Estimated by a model fitted to DFT

* Os(0001) on SiO2(100) (rutile structure): ML-r²SCAN+rVV10 (remark: this method failed a lab check: a work of adhesion's change between two substrates) work of separation W$_{sep}$ 0.5 J/m²
* hexagonal Ta$_{5}$N$_{6}$(0001) with a cubic LaMg$_{2}$(100) overlayer: ML-r²SCAN+rVV10 work of separation W$_{sep}$ 2.6 J/m²
* P63/mmc Mg(0001) on Immm Rb2PtS2(001): ML-r²SCAN+rVV10 (remark: this method failed a lab check: work of separation) work of separation W$_{sep}$ 0.3 J/m²
* tetragonal YB$_{4}$(001) with an orthorhombic Ni$_{2}$Si(100) overlayer: ML-r²SCAN+rVV10 work of separation W$_{sep}$ 3.5 J/m²
* CuAu(101) on top of N-terminated Ta$_{2}$N(−12−11): ML-r²SCAN+rVV10 (remark: this method has passed no lab check, and failed one on pairs that react) work of separation W$_{sep}$ 2.7 J/m²
* cubic LaPd$_{3}$(111) with a cubic MgPd(111) overlayer: ML-r²SCAN+rVV10 work of separation W$_{sep}$ 2.5 J/m²
* Immm K2PtS2(001) on I4/mmm Ba4As2O(001): ML-r²SCAN+rVV10 work of separation W$_{sep}$ 0.7 J/m²
* rhombohedral CdCl$_{2}$(0001) with a trigonal Ti$_{3}$O(0001) overlayer: ML-r²SCAN+rVV10 (remark: this method failed a lab check: work of separation) work of separation W$_{sep}$ 2.2 J/m²
* AgMg(110) on top of ReB$_{2}$(10−10): ML-r²SCAN+rVV10 (remark: this method has passed no lab check, and failed one on pairs that react) work of separation W$_{sep}$ 3 J/m²
* cubic AlSb(111)A with a tetragonal In(101) overlayer: ML-r²SCAN+rVV10 (remark: this method failed a lab check: work of separation) work of separation W$_{sep}$ 0.9 J/m²
* cubic Nb$_{3}$Pt(110) with an orthorhombic CaTi$_{2}$O$_{4}$(001) overlayer: ML-r²SCAN+rVV10 work of separation W$_{sep}$ 2.8 J/m²
* cubic GaP(110) with a rhombohedral La$_{2}$GeI$_{2}$(0001) overlayer: ML-r²SCAN+rVV10 work of separation W$_{sep}$ 0.2 J/m²
* trigonal SrMg$_{2}$As$_{2}$(0001) with a cubic Ir$_{2}$P(110) overlayer: ML-r²SCAN+rVV10 (remark: this method failed a lab check: work of separation) work of separation W$_{sep}$ 1.9 J/m²
* rhombohedral RbTbSe$_{2}$(0001) with an orthorhombic IrGe(011) overlayer: ML-r²SCAN+rVV10 (remark: this method failed a lab check: work of separation) work of separation W$_{sep}$ 0.4 J/m²
* cubic TiRu(100) with an orthorhombic TiSi(210) overlayer: ML-r²SCAN+rVV10 work of separation W$_{sep}$ 4 J/m²
* tetragonal SrZnF$_{4}$(001) with a cubic Pr$_{2}$O$_{3}$(100) overlayer: ML-r²SCAN+rVV10 work of separation W$_{sep}$ 1.1 J/m²
* tetragonal CoPt(100) with a cubic Rh$_{2}$P(111) overlayer: ML-r²SCAN+rVV10 work of separation W$_{sep}$ 3.1 J/m²
* I4/mmm SrGa4(101) on Cmcm Zr3AlN(001): ML-r²SCAN+rVV10 work of separation W$_{sep}$ 2.6 J/m²
* CuPd(110) on WSi2(001) (molybdenum disilicide structure): ML-r²SCAN+rVV10 (remark: this method has passed no lab check, and failed one on pairs that react) work of separation W$_{sep}$ 4 J/m²
* orthorhombic Pd$_{3}$Te$_{2}$(010) with a cubic Co$_{2}$MnSi(110) overlayer: ML-r²SCAN+rVV10 work of separation W$_{sep}$ 2.4 J/m²
* rhombohedral CaCO$_{3}$(10-14) with a hexagonal MgTe(11-20) overlayer: ML-r²SCAN+rVV10 work of separation W$_{sep}$ 0.4 J/m²
* Fm-3m HfB12(110) on Fd-3m HfMo2(100): ML-r²SCAN+rVV10 work of separation W$_{sep}$ 5.6 J/m²
* cubic Ti$_{3}$AlC(100) with a tetragonal V$_{8}$N(110) overlayer: ML-r²SCAN+rVV10 work of separation W$_{sep}$ 4.2 J/m²
* Ru(0001) on top of LaInO$_{3}$(001): ML-r²SCAN+rVV10 (remark: this method failed a lab check: a work of adhesion's change between two substrates) work of separation W$_{sep}$ 2.1 J/m²
* monoclinic Nb$_{2}$O$_{5}$(111) with a tetragonal CaWO$_{4}$(112) overlayer: ML-r²SCAN+rVV10 work of separation W$_{sep}$ 1.3 J/m²
* orthorhombic BaAg$_{2}$(011) with a tetragonal Ta$_{2}$Si(211) overlayer: ML-r²SCAN+rVV10 work of separation W$_{sep}$ 1.7 J/m²
* orthorhombic Sc$_{2}$S$_{3}$(001) with a hexagonal ScB$_{2}$(11-20) overlayer: ML-r²SCAN+rVV10 (remark: this method failed a lab check: work of separation) work of separation W$_{sep}$ 1.8 J/m²
* Im-3m Mo(100) on P41212 Ti5Si4(001): ML-r²SCAN+rVV10 work of separation W$_{sep}$ 5 J/m²
* hexagonal V$_{2}$AlC(0001) with a cubic BaNbO$_{3}$(110) overlayer: ML-r²SCAN+rVV10 work of separation W$_{sep}$ 2.4 J/m²
* triclinic Mg$_{2}$V$_{2}$O$_{7}$(001) with a cubic TiIr$_{3}$(111) overlayer: ML-r²SCAN+rVV10 (remark: this method failed a lab check: work of separation) work of separation W$_{sep}$ 1.5 J/m²
* tetragonal ZrSiO$_{4}$(110) with a tetragonal TaNi$_{2}$(112) overlayer: ML-r²SCAN+rVV10 (remark: this method failed a lab check: work of separation) work of separation W$_{sep}$ 1.4 J/m²
* tetragonal CuInS$_{2}$(101) with a cubic Co$_{2}$MnSi(111) overlayer: ML-r²SCAN+rVV10 (remark: this method failed a lab check: work of separation) work of separation W$_{sep}$ 2.4 J/m²